CaBiF7 (space group P21/m) by ML-hybrid DFT (HSE06) => predicted E_g^SOC 4.32 eV
SrCaZn2Si2 (space group #164) by ML-DFT (r2SCAN) => ε″ (interband, 1 eV) 4.87
Ba2Co(SeO3)3 (space group P21) by ML-r2SCAN+U => magnetic moment per atom 0.001 μB/atom
La3YBi2 (space group #115) by ML-r2SCAN+rVV10 => elastic constant C12 41 GPa
C12H10Cl2HgN2O4 (space group #2) by ML-r2SCAN+rVV10 => transverse elastic wave velocity v_t 1.59 km/s
RhRuNi6 (space group #123) by ML-DFT (r2SCAN) => ε″ (interband, 2 eV) 28.3
AgAu2Al2 (space group #2) by ML-DFT (r2SCAN) => ε″ (interband, 0.5 eV) 55
ZnNbPtAu (space group #99) by ML-DFT (r2SCAN) => DFT+SOC formation energy -0.43 eV per atom